Surrogate-model predictions

Within surrogate DFT-HSE06, the complex formed by an yttrium atom occupying a silicon lattice site and a carbon atom occupying a silicon lattice site in beta-silicon nitride is found to have an E_bind for (C_Si–Y_Si)′′′ formed from C_Si′′ + Y_Si′ (positive means attraction) of 0.24 eV. Zr_i diffusion in tetragonal tin monoxide (net charge +4) was studied in ML-DFT-r2SCAN, where its migration barrier equals 1.24 eV. The complex formed by a titanium atom occupying a zirconium lattice site and a copper atom occupying a zirconium lattice site in monoclinic zirconia was studied in surrogate DFT-HSE06, where its E_bind for Fermi level at the host's own trapped hole's level (positive means attraction) equals 0.15 eV. Within surrogate DFT-HSE06, the complex formed by a strontium atom occupying an aluminum lattice site and a beryllium atom occupying an aluminum lattice site in corundum (alumina) is found to have an E_bind for (Be_Al–Sr_Al)′′ formed from Be_Al′ + Sr_Al′ (positive means attraction) of -0.09 eV. Within ML-DFT-HSE06, the complex formed by an interstitial oxygen atom and a gallium atom occupying a carbon lattice site in 4H-silicon carbide (remark: shallow levels aren't counted) is found to have an E(2+/1+) - E_VBM of 0.28 eV. The complex formed by a phosphorus atom occupying a zinc lattice site and a beryllium atom occupying a zinc lattice site in B4 zinc oxide was studied in surrogate DFT-HSE06 (remark: shallow levels aren't counted), where its E(3+/1+) - E_VBM equals 1.77 eV. Ga on Cd's site next to Hf on Cd's site in zinc-blende CdTe (F-43m) was studied in ML-predicted DFT-HSE06, where its E_bind for (Ga_Cd–Hf_Cd)^{•••} formed from Ga_Cd^{•} + Hf_Cd^{••} (positive means attraction) equals -0.44 eV. Within surrogate DFT-HSE06, B on In's site next to a vacancy of Zn in InGaZnO4 (P2/m) (an ordered alloy) is found to have an E_bind for (B_In–V_Zn)′ formed from B_In^{×} + V_Zn′ (positive means attraction) of 0.56 eV. Mo_i diffusion in zinc-blende ZnSe (singly positive) was studied in estimated DFT-HSE06, where its migration barrier equals 0.73 eV. Cu_i diffusion in bulk 2H-tungsten disulfide (net charge 0) was studied in ML-predicted DFT-r2SCAN, where its migration barrier equals 0.64 eV. The complex formed by a nitrogen atom occupying an oxygen lattice site and a hafnium atom occupying a magnesium lattice site in rock-salt magnesium oxide was studied in surrogate DFT-HSE06, where its E_bind for (Hf_Mg–N_O)^{×} formed from Hf_Mg^{•} + N_O′ (positive means attraction) equals 1.11 eV. Within surrogate DFT-r2SCAN, C_i diffusion in α-quartz germanium dioxide (doubly negative) is found to have a migration barrier of 1.89 eV.